# Surrogate-model predictions for real and hypothetical materials

## BaGa4O7 [C2/c, #15]
ML-r2SCAN results
remark: without LO-TO splitting
highest phonon wavenumber at q = 0 (without LO–TO splitting): 834 cm-1

## NiZnO2 [P2_12_12_1, #19]
ML-r2SCAN results
remark: without LO-TO splitting
highest phonon wavenumber at q = 0 (without LO–TO splitting): 594 cm-1

## SrIrIn2 [Cmcm, #63]
ML-r2SCAN results
remark: without LO-TO splitting
highest phonon wavenumber at q = 0 (without LO–TO splitting): 165 cm-1

## Na4Zn6SiO10 [C2, #5]
ML-r2SCAN results
remark: without LO-TO splitting
highest phonon wavenumber at q = 0 (without LO–TO splitting): 839 cm-1

## Mn4RuS8 [C2/m]
ML-r2SCAN results
remark: without LO-TO splitting
highest phonon wavenumber at q = 0 (without LO–TO splitting): 365 cm-1

## Pb3Bi2Te6 [C2/m, #12]
ML-r2SCAN+rVV10 results
remark: without LO-TO splitting
highest phonon wavenumber at q = 0 (without LO–TO splitting): 129 cm-1

## AgInSiSe4 [I-4, #82]
ML-r2SCAN+rVV10 results
remark: without LO-TO splitting
highest phonon wavenumber at q = 0 (without LO–TO splitting): 423 cm-1

## SrCd3B8O16 [P6_3, #173]
ML-r2SCAN results
remark: without LO-TO splitting
highest phonon wavenumber at q = 0 (without LO–TO splitting): 1318 cm-1

## SrMg14FeO16 [Pmmm, #47]
ML-r2SCAN+U results
remark: without LO-TO splitting
highest phonon wavenumber at q = 0 (without LO–TO splitting): 698 cm-1

## MgTc2SrO6 [R3, #146]
ML-r2SCAN+U results
remark: without LO-TO splitting
highest phonon wavenumber at q = 0 (without LO–TO splitting): 733 cm-1

## zinc-blende SnSi
ML-HSEsol results
remark: without LO-TO splitting
highest phonon wavenumber at q = 0 (without LO–TO splitting): 370 cm-1

## Cs2MgBr2I2 [I4/mmm, #139]
ML-r2SCAN+rVV10 results
remark: without LO-TO splitting
highest phonon wavenumber at q = 0 (without LO–TO splitting): 223 cm-1

## YScZn3S6 [P3]
ML-r2SCAN+rVV10 results
remark: without LO-TO splitting
highest phonon wavenumber at q = 0 (without LO–TO splitting): 374 cm-1

## Pd2As2O7 [C2/c]
ML-r2SCAN results
remark: without LO-TO splitting
highest phonon wavenumber at q = 0 (without LO–TO splitting): 887 cm-1

## Co2As2O5 [P-1, #2]
ML-r2SCAN+U results
remark: without LO-TO splitting
highest phonon wavenumber at q = 0 (without LO–TO splitting): 800 cm-1

## Cd2BeO3 [Cmcm, #63]
ML-r2SCAN results
remark: without LO-TO splitting
highest phonon wavenumber at q = 0 (without LO–TO splitting): 848 cm-1

## CrSnO(GaO3) [Pnma]
ML-r2SCAN+U results
remark: without LO-TO splitting
highest phonon wavenumber at q = 0 (without LO–TO splitting): 744 cm-1

## CaFeOSe [Pnma, #62]
ML-r2SCAN results
remark: without LO-TO splitting
highest phonon wavenumber at q = 0 (without LO–TO splitting): 595 cm-1

## Mg16MnSn15O48 [R3, #146]
ML-r2SCAN results
remark: without LO-TO splitting
highest phonon wavenumber at q = 0 (without LO–TO splitting): 700 cm-1

## YAlSe3 [P4212]
ML-r2SCAN results
remark: without LO-TO splitting
highest phonon wavenumber at q = 0 (without LO–TO splitting): 403 cm-1

## Ba2Zr3S8 [C2/m, #12]
ML-r2SCAN+rVV10 results
remark: without LO-TO splitting
highest phonon wavenumber at q = 0 (without LO–TO splitting): 348 cm-1

## LiRbHgBr4 [Pm, #6]
ML-r2SCAN+rVV10 results
remark: without LO-TO splitting
highest phonon wavenumber at q = 0 (without LO–TO splitting): 329 cm-1

## CsAuSe5F5 [P1, #1]
ML-r2SCAN results
remark: without LO-TO splitting
highest phonon wavenumber at q = 0 (without LO–TO splitting): 515 cm-1

## C11H10ClN3O [P-1]
ML-r2SCAN+rVV10 results
remark: without LO-TO splitting
highest phonon wavenumber at q = 0 (without LO–TO splitting): 3241 cm-1

## Ga8SbN7 [F-43m]
ML-r2SCAN+rVV10 results
remark: without LO-TO splitting
highest phonon wavenumber at q = 0 (without LO–TO splitting): 640 cm-1

## chalcopyrite CdSiSb2
ML-HSEsol results
remark: without LO-TO splitting
highest phonon wavenumber at q = 0 (without LO–TO splitting): 352 cm-1

## La2Al6Ag2Se5S8 [I4122]
ML-r2SCAN+rVV10 results
remark: without LO-TO splitting
highest phonon wavenumber at q = 0 (without LO–TO splitting): 482 cm-1

## SrCuO2 [R-3m, #166]
ML-r2SCANh results
remark: without LO-TO splitting
highest phonon wavenumber at q = 0 (without LO–TO splitting): 646 cm-1

## V9Te8 [P1]
ML-r2SCAN results
remark: without LO-TO splitting
highest phonon wavenumber at q = 0 (without LO–TO splitting): 286 cm-1

## Lu2MnO4 [I4/mmm]
ML-r2SCAN results
remark: without LO-TO splitting
highest phonon wavenumber at q = 0 (without LO–TO splitting): 630 cm-1

## Cu2AsF6 [Pca2_1, #29]
ML-r2SCAN+U results
remark: without LO-TO splitting
highest phonon wavenumber at q = 0 (without LO–TO splitting): 592 cm-1

## MoNi2 [P6_222, #180]
ML-r2SCAN results
remark: without LO-TO splitting
highest phonon wavenumber at q = 0 (without LO–TO splitting): 277 cm-1